entry: TiAlRh2 [Fm-3m, #225] | ML-estimated a-axis lattice constant | 5.72 Angstrom
entry: Nd2Nb2S7Br2 | ML-estimated volume per atom | 25 Å³
entry: Pt5CdP | ML-estimated hardness | 1.2 GPa